Estimated by a model fitted to DFT

## alpha-aluminum oxide (space group No. 167), interstitial lithium complexed with interstitial beryllium (Li<sub>i</sub>–Be<sub>i</sub>)
ML-DFT-HSE06 results
binding energy (positive if they attract) (Be_i(0) + Li_i(-1) → Be_i–Li_i(-1)): 0.95 eV

## gallium nitride (GaN), interstitial hydrogen complexed with iodine on the nitrogen site (H<sub>i</sub>–I<sub>N</sub>)
ML-predicted DFT-HSE06 results
binding energy (positive if they attract) (between neutral defects): 1.9 eV

## zircon-type hafnium silicate (space group No. 141), Ag<sub>i</sub> migration, charge state -1
ML-predicted DFT-r2SCAN results
migration barrier: 0.2 eV

## rutile (titanium dioxide), silicon on the titanium site complexed with hafnium on the titanium site (SiTi–HfTi)
surrogate DFT-HSE06 results
remark: shallow levels aren't counted
transition level above valence band (+1/0): 0.35 eV

## monoclinic HfO2 (space group P21/c), Li on Hf's site next to interstitial Li
ML-estimated DFT-HSE06 results
binding energy (positive if they attract) (Li_Hf(-1) + Li_i(+1) → Li_Hf–Li_i(0)): 1.24 eV

## gallium arsenide (GaAs), Ta<sub>i</sub> migration, charge state +2
estimated DFT-HSE06 results
migration barrier: 1.95 eV

## sinoite (disilicon dinitride oxide), titanium on the silicon site complexed with phosphorus on the oxygen site (TiSi–PO)
surrogate DFT-HSE06 results
binding energy (positive if they attract) (P_O(+2) + Ti_Si(0) → P_O–Ti_Si(+2)): 1.05 eV

## carbon (C) (space group No. 227), substitutional yttrium complexed with substitutional oxygen (YC–OC)
ML-estimated DFT-HSE06 results
remark: shallow levels aren't counted
transition level below conduction band (+1/0): 3.59 eV

## alpha-SnO (space group P4/nmm), Al on Sn's site next to Si on Sn's site
ML-predicted DFT-HSE06 results
binding energy (positive if they attract) (Al_Sn(+1) + Si_Sn(0) → Al_Sn–Si_Sn(+1)): 0.15 eV

## hexagonal lanthana (space group No. 164), sulfur on the oxygen site complexed with magnesium on the lanthanum site (SO–MgLa)
surrogate DFT-HSE06 results
remark: shallow levels aren't counted
transition level above valence band (+1/-1): 2.28 eV

## 4H-silicon carbide, beryllium on the silicon site complexed with gold on the silicon site (BeSi–AuSi)
ML-predicted DFT-HSE06 results
binding energy (positive if they attract) (Au_Si(0) + Be_Si(-1) → Au_Si–Be_Si(-1)): 0.6 eV

## ZrSiO4 (space group I41/amd), B on Zr's site next to F on O's site
surrogate DFT-HSE06 results
binding energy (positive if they attract) (B_Zr(0) + F_O(+1) → B_Zr–F_O(+1)): 0.91 eV

## monoclinic zirconium dioxide, titanium on the zirconium site complexed with selenium on the oxygen site (TiZr–SeO)
ML-DFT-HSE06 results
remark: shallow levels aren't counted
transition level above valence band (+6/+4): 0.4 eV

## magnesium oxide (MgO), Fe<sub>i</sub> migration, charge state +1
ML-DFT-r2SCAN results
migration barrier: 0.27 eV

## cubic calcium fluoride, interstitial carbon complexed with niobium on the calcium site (C<sub>i</sub>–Nb<sub>Ca</sub>)
ML-DFT-HSE06 results
binding energy (positive if they attract) (Nb_Ca(+1) + C_i(+1) → Nb_Ca–C_i(+2)): 0.8 eV

## β-gallium(III) oxide, oxygen vacancy complexed with selenium on the oxygen site (VO–SeO)
ML-DFT-HSE06 results
remark: shallow levels aren't counted
transition level above valence band (+4/+2): 0.86 eV

## bixbyite In2O3 (space group Ia-3), Al on In's site next to Te on O's site
surrogate DFT-HSE06 results
remark: shallow levels aren't counted
transition level above valence band (+6/+4): 0.6 eV

## AlAs (space group F-43m), Ge migration by the interstitial mechanism, zinc-blende, charge +1
surrogate DFT-r2SCAN results
migration barrier: 1 eV

## gallium phosphide (GaP), N<sub>i</sub> migration, charge state +1
surrogate DFT-r2SCAN results
migration barrier: 1.47 eV

## rhombohedral LAO (space group No. 167), scandium on the lanthanum site complexed with beryllium on the aluminum site (ScLa–BeAl)
ML-predicted DFT-HSE06 results
binding energy (positive if they attract) (Fermi level at mid-gap): 0.06 eV

## h-boron nitride, interstitial hydrogen complexed with phosphorus on the nitrogen site (H<sub>i</sub>–P<sub>N</sub>)
ML-DFT-HSE06 results
binding energy (positive if they attract) (between neutral defects): 1.18 eV

## diamond-cubic Ge (space group Fd-3m), In on Ge's site next to Zn on Ge's site
ML-estimated DFT-HSE06 results
remark: shallow levels aren't counted
transition level below conduction band (-2/-3): 0.14 eV

## alpha-quartz germania (space group No. 152), phosphorus on the germanium site complexed with lithium on the germanium site (PGe–LiGe)
ML-DFT-HSE06 results
remark: shallow levels aren't counted
transition level above valence band (0/-1): 2.66 eV

## low quartz (silica), interstitial lithium complexed with interstitial chromium (Li<sub>i</sub>–Cr<sub>i</sub>)
ML-estimated DFT-HSE06 results
remark: shallow levels aren't counted
transition level above valence band (0/-1): 7.11 eV

## gallium antimonide (GaSb), migration of the Lu<sub>Ga</sub>–V<sub>Ga</sub> pair, charge state +3
ML-predicted DFT-r2SCAN results
migration barrier: 1.88 eV

## aluminum nitride (AlN), migration of the Ta<sub>Al</sub>–V<sub>Al</sub> pair, charge state -1
ML-predicted DFT-r2SCAN results
migration barrier: 2.91 eV

## Cu2O (space group Pn-3m), Cl on O's site next to Cl on O's site
ML-predicted DFT-HSE06 results
remark: shallow levels aren't counted
transition level below conduction band (+2/0): 1.17 eV

## WC-type tantalum nitride (space group No. 187), migration of the Li<sub>N</sub>–V<sub>N</sub> pair
estimated DFT-r2SCAN results
migration barrier: 4.49 eV

## HZO (HfZrO<sub>4</sub>) (space group No. 7), tantalum on the hafnium site complexed with lutetium on the hafnium site (TaHf–LuHf), ordered mixed crystal
ML-DFT-HSE06 results
binding energy (positive if they attract) (Lu_Hf(-1) + Ta_Hf(0) → Lu_Hf–Ta_Hf(-1)): 0.05 eV

## bixbyite yttria (space group No. 206), Cl<sub>i</sub> migration, charge state -1
ML-estimated DFT-r2SCAN results
migration barrier: 1.58 eV

## silicon (Si), interstitial manganese complexed with substitutional antimony (Mn<sub>i</sub>–Sb<sub>Si</sub>)
estimated DFT-HSE06 results
remark: shallow levels aren't counted
transition level above valence band (+1/0): 1.01 eV

## IGZO (InGaZnO<sub>4</sub>) (space group No. 10), yttrium on the gallium site complexed with magnesium on the gallium site (YGa–MgGa), ordered mixed crystal
ML-estimated DFT-HSE06 results
remark: shallow levels aren't counted
transition level below conduction band (0/-1): 2.42 eV